BaSi6 on InGaP2(001); ML-DFT-r2SCAN; specific interfacial energy: -0.7 J/m²
AcO₄Sb in C2/c; ML-DFT-r2SCAN; orientation-averaged linear expansion coefficient α(300 K): 7 10⁻⁶/K
Zr2RuIn in P2/m; ML-DFT-r2SCAN; free-carrier plasma frequency: 3.4 eV
C₂₆H₂₄CoN₂O₁₂ in P1̄, N–C exchange defect, charge: 0; ML-DFT-r2SCAN; energy cost of swapping two nearby atoms: 0.6 eV
non-crystalline Si₀.₆₈Hf₀.₃₂O₀.₃₈N₁.₀₈; ML-r2SCAN+rVV10 (remark: a learned potential made the glass); Young's modulus of elasticity: 181 GPa
β-(AlₓGa₁₋ₓ)₂O₃ (x = 0.375)–β-AlGaO₃ heterointerface on a (010) β-Ga₂O₃ substrate; an ML model of a dielectric-dependent hybrid+SOC (remark: this method failed a lab check); CBM of β-AlGaO₃ relative to β-Al₀.₇₅Ga₁.₂₅O₃: 0.3 eV
Zr₂Si(211)/La₂Zr₂O₇(110) interface; ML-r2SCAN+rVV10 with HSE06 band edges (remark: this method failed a lab check); Schottky barrier Φ_n: 1.6 eV
non-crystalline 31.7In₂O₃–56.1GeO₂–12.2Ga₂O₃ (mol%); ML-r2SCAN+rVV10 (remark: a learned potential made the glass); volumetric mass density: 5.7 g/cm³
cesium iron selenide (Cs₂FeSe₂) in Ibam; ML-r2SCAN+rVV10; effective mass of electrons: 5 m_e
magnesium niobium gallium carbide (Mg₂Nb₃Ga₂C₃) in Fm3̄m; ML-DFT-r2SCAN; free-carrier plasma frequency: 3.5 eV
TaVO₅(010)/NiI₂(0001) (P3̄m1) junction; ML-r2SCAN+rVV10 (remark: this method failed a lab check); separation work: 0.2 J/m²
intermetallic YPd₄CuSn₂ in R3̄m, neutral Vac_Y center, Y-rich limit; ML-DFT-r2SCAN; ΔE_f: 3.1 eV